## glassy Y-Nb-O (cation ratio Y:Nb = 78:22)
ML-r2SCAN+rVV10 results
remark: a learned potential made the glass
formation energy E_f: -3.64 eV atom⁻¹

## glassy S-P-Te (12 at.% P and 11 at.% Te, balance S)
ML-r2SCAN+rVV10 results
remark: a learned potential made the glass
formation energy E_f: 0.02 eV atom⁻¹

## amorphous Sn64Se36 oxide
ML-r2SCAN+rVV10 results
remark: a learned potential made the glass
formation energy E_f: -1.50 eV atom⁻¹

## glassy Si-Al-Ba-O (cation ratio Si:Al:Ba = 73:20:7)
ML-r2SCAN+rVV10 results
remark: a learned potential made the glass
formation energy E_f: -3.05 eV atom⁻¹

## amorphous Mo61W26Zr13
ML-r2SCAN results
remark: a learned potential made the glass
formation energy E_f: 0.31 eV atom⁻¹

## glassy Se-Hf-Sb (8 at.% Hf and 5 at.% Sb, balance Se)
ML-r2SCAN+rVV10 results
remark: a learned potential made the glass
formation energy E_f: -0.16 eV atom⁻¹

## amorphous Ge29Nb11Se60
ML-r2SCAN+rVV10 results
remark: a learned potential made the glass
formation energy E_f: -0.30 eV atom⁻¹

## amorphous In46Al31Zn23 oxide
ML-r2SCAN+rVV10 results
remark: a learned potential made the glass
formation energy E_f: -2.19 eV atom⁻¹

## glassy B-Mg-Hf-O (cation ratio B:Mg:Hf = 49:31:20)
ML-r2SCAN+rVV10 results
remark: a learned potential made the glass
formation energy E_f: -2.97 eV atom⁻¹

## glassy Ge-In (7 at.% In, balance Ge)
ML-r2SCAN+rVV10 results
remark: a learned potential made the glass
formation energy E_f: 0.18 eV atom⁻¹

## glassy Te-As-Ge (19 at.% As and 14 at.% Ge, balance Te)
ML-r2SCAN+rVV10 results
remark: a learned potential made the glass
formation energy E_f: 0.09 eV atom⁻¹

## glassy Ta-W-O (cation ratio Ta:W = 91:9)
ML-r2SCAN+rVV10 results
remark: a learned potential made the glass
formation energy E_f: -2.95 eV atom⁻¹

## glassy La31.1Sc11.5O44.2N13.2
ML-r2SCAN+rVV10 results
remark: a learned potential made the glass
formation energy E_f: -3.15 eV atom⁻¹

## glassy Sb-Ga (48 at.% Ga, balance Sb)
ML-r2SCAN+rVV10 results
remark: a learned potential made the glass
formation energy E_f: 0.02 eV atom⁻¹

## non-crystalline Co-Zr-Si-B (17 at.% Zr, 10 at.% Si and 9 at.% B, balance Co)
ML-r2SCAN results
remark: a learned potential made the glass
formation energy E_f: -0.17 eV atom⁻¹

## glassy Se-S-Ge-P (32 at.% S, 23 at.% Ge and 10 at.% P, balance Se)
ML-r2SCAN+rVV10 results
remark: a learned potential made the glass
formation energy E_f: -0.17 eV atom⁻¹

## amorphous Y80Lu14Si6 oxide
ML-r2SCAN+rVV10 results
remark: a learned potential made the glass
formation energy E_f: -3.77 eV atom⁻¹

## amorphous La46Al28Ge26 oxynitride with 48% N
ML-r2SCAN+rVV10 results
remark: a learned potential made the glass
formation energy E_f: -2.19 eV atom⁻¹

## amorphous Ti51Hf18Sr16La15 oxide
ML-r2SCAN+rVV10 results
remark: a learned potential made the glass
formation energy E_f: -3.52 eV atom⁻¹

## glassy Si23.1Ca19.7O39.4N17.7
ML-r2SCAN+rVV10 results
remark: a learned potential made the glass
formation energy E_f: -2.60 eV atom⁻¹

## amorphous Zr80Ge20 oxide
ML-r2SCAN+rVV10 results
remark: a learned potential made the glass
formation energy E_f: -3.28 eV atom⁻¹

## glassy Se-S (17 at.% S, balance Se)
ML-r2SCAN+rVV10 results
remark: a learned potential made the glass
formation energy E_f: 0.10 eV atom⁻¹

## glassy Zn-P-Si-O (cation ratio Zn:P:Si = 60:24:16)
ML-r2SCAN+rVV10 results
remark: a learned potential made the glass
formation energy E_f: -2.18 eV atom⁻¹

## glassy Si-Te-La-O (cation ratio Si:Te:La = 47:37:16)
ML-r2SCAN+rVV10 results
remark: a learned potential made the glass
formation energy E_f: -2.38 eV atom⁻¹

## non-crystalline Fe-B-Ti (17 at.% B and 10 at.% Ti, balance Fe)
ML-r2SCAN results
remark: a learned potential made the glass
formation energy E_f: 0.00 eV atom⁻¹

## glassy Se-Ge-As (12 at.% Ge and 12 at.% As, balance Se)
ML-r2SCAN+rVV10 results
remark: a learned potential made the glass
formation energy E_f: -0.06 eV atom⁻¹

## glassy Hf-Ta-Si-O (cation ratio Hf:Ta:Si = 63:22:15)
ML-r2SCAN+rVV10 results
remark: a learned potential made the glass
formation energy E_f: -3.44 eV atom⁻¹

## non-crystalline Mg-B-Co (14 at.% B and 7 at.% Co, balance Mg)
ML-r2SCAN results
remark: a learned potential made the glass
formation energy E_f: 0.10 eV atom⁻¹

## glassy Ta-Ti-Hf-O (cation ratio Ta:Ti:Hf = 50:28:22)
ML-r2SCAN+rVV10 results
remark: a learned potential made the glass
formation energy E_f: -3.24 eV atom⁻¹

## glassy Sn-In-Zr-Y-O (cation ratio Sn:In:Zr:Y = 68:18:8:6)
ML-r2SCAN+rVV10 results
remark: a learned potential made the glass
formation energy E_f: -2.02 eV atom⁻¹

## amorphous Tc80Ta10Cu8Mo2
ML-r2SCAN results
remark: a learned potential made the glass
formation energy E_f: 0.21 eV atom⁻¹

## glassy Te-S-P-Sn (37 at.% S, 9 at.% P and 4 at.% Sn, balance Te)
ML-r2SCAN+rVV10 results
remark: a learned potential made the glass
formation energy E_f: 0.02 eV atom⁻¹